| compound | symmetry | system | functional | result |
|---|---|---|---|---|
| CsKNpU3O12 | #2 | - | ML-r2SCAN | non-SOC r2SCAN band gap 0.98 eV |
| LaMg12Cu4Si (lanthanum magnesium copper silicide) | #146 | - | ML-r2SCAN | reflectance at a wavelength of 650 nm 72.6 % |
| SrMnSnGeF12 | #2 | - | ML-r2SCAN+U+rVV10 | ΔE to next CB (same spin) 1.39 eV |
| R-3m CuAlO2(01-12)/Pnma SrZrO3(001) heterojunction | - | - | ML-r2SCAN+rVV10 with HSE06 band edges | conduction band offset (CuAlO2 relative to SrZrO3) 0.37 eV |
| GaAsSb (Sb content 50%)/In0.5Al0.5As0.5P0.5 interface on a (110) GaAs substrate | - | - | ML-HSE06 + spin-orbit coupling | predicted Eg(GaAs0.5Sb0.5) 0.70 eV |
| Ca4La3Fe5Si4 (calcium lanthanum iron silicide) | #107 | - | ML-r2SCAN | reflectance at a wavelength of 450 nm 45.6 % |
| intermetallic ThZr2Co9 | #166 | - | ML-r2SCAN | abs. cross section per particle volume (small sphere in water, 400–700 nm) 11.9 μm²/μm³ |
| AcScO2Se | P4mm | - | ML-r2SCAN | spin-orbit-corrected cohesive energy E_coh 6.38 eV/atom |
| Cmc21 BaZnF4(010)/C2221 Y3TaO7(110) interface | - | - | ML-r2SCAN+rVV10 | shortest interatomic distance across the interface 2.20 Å |
| LiTeBr4 | #66 | - | ML-r2SCAN+rVV10 | spin-orbit-corrected cohesive energy E_coh 2.31 eV/atom |
| intermetallic Ti3Ag4In | #166 | - | ML-r2SCAN | speed of sound (longitudinal) 4.30 km/s |
| intermetallic Pd3InGa | #12 | - | ML-r2SCAN | figure of merit ρλ along the optimal transport axis 10.4 ×10⁻¹⁶ Ω m² |
| OSrNi3 | #156 | - | ML-r2SCAN+rVV10 | logarithmic volume derivative of the magnetic moment 1.83 |
| Ag3TaO4 (silver tantalum oxide) | #121 | - | ML-r2SCAN shifted to the HSE06 gap | optical anisotropy Δn (589 nm) 0.0184 |
| Ra4SbBr4 | #12 | - | ML-r2SCAN | crystal density 5.30 g/cm³ |
| LiSrCrF6 (lithium strontium chromium fluoride) | #163 | - | ML-r2SCAN+U shifted to the HSE06 gap | n(E ⊥ c) at 589 nm 1.46 |
| CaYRh4Si4 (calcium yttrium rhodium silicide) | #123 | - | ML-r2SCAN | reflectance at a wavelength of 550 nm 50.8 % |
| intermetallic Ta3Mn2Ga | #123 | - | ML-r2SCAN | spin polarisation of the current 0 % |
| MgTiO3 (magnesium titanium trioxide) | #148 | (0001) surface, from the bulk band edges | ML-HSE06 | CBM depth below vacuum 1.50 eV |
| KCuZrS3 (potassium copper zirconium sulfide) | #63 | - | ML-r2SCAN | average longitudinal optical (LO) phonon energy 30.4 meV |
| AgBi2SbO6 | #146 | - | ML-r2SCAN shifted to the HSE06 gap + spin-orbit coupling | n(E ⊥ c) at 589 nm 2.46 |
| Y3Fe8Ni2Ge2Mo4 | #62 | - | ML-r2SCAN | elastic constant C66 69.8 GPa |
| Nb3Ru3Ge2Si | P31m | neutral Ru vacancy | ML-r2SCAN | vacancy-induced Δμ_tot 0.002 μB |
| Sn3As2PPt3 | R3m | - | ML-r2SCAN | ε″(633 nm) 21.7 |